Ir0.55Rh0.45 has an ML-estimated modulus of compression of 304 GPa.
Q: What is the ML-estimated incompressibility of CN2?
A: 65 GPa.
Subject: SbTeBrO2 (No. 139) ML-estimated bulk modulus B
Hi, the value is 37.8 GPa.